Within ML-r2SCAN+rVV10, a Ta2Se contact to monolayer GaS is found to have a unrelaxed work of separation of 0.28 J/m².
Within ML-r2SCAN+rVV10, a Nb2CS2 contact to monolayer WSi2N4 is found to have a unrelaxed work of separation of 0.34 J/m².
Within ML-r2SCAN+rVV10, an Au(111) contact to monolayer PtTe2 is found to have a unrelaxed work of separation of 0.94 J/m².
monolayer ZrS3 on Pd(111) was studied in ML-r2SCAN+rVV10, where its unrelaxed work of separation equals 1.81 J/m².
Within ML-r2SCAN+rVV10, monolayer antimonene on Pb(110) is found to have a unrelaxed work of separation of 0.45 J/m².
Within ML-r2SCAN+rVV10, an As(01-12) contact to monolayer GaSe is found to have a unrelaxed work of separation of 0.30 J/m².
a PtTe contact to monolayer MoSSe (S side down) was studied in ML-r2SCAN+rVV10, where its unrelaxed work of separation equals 0.34 J/m².
monolayer WSi2N4 on VSe2 was studied in ML-r2SCAN+rVV10, where its unrelaxed work of separation equals 0.31 J/m².
monolayer GeS on Zr(10-10) was studied in ML-r2SCAN+rVV10, where its unrelaxed work of separation equals 5.66 J/m².
an AuAl2(111) contact to monolayer MoSSe (Se side down) was studied in ML-r2SCAN+rVV10, where its unrelaxed work of separation equals 0.58 J/m².
a TiTe2 contact to monolayer GaSe was studied in ML-r2SCAN+rVV10, where its unrelaxed work of separation equals 0.25 J/m².
Within ML-r2SCAN+rVV10, a Pd(110) contact to monolayer BiOBr is found to have a unrelaxed work of separation of 0.84 J/m².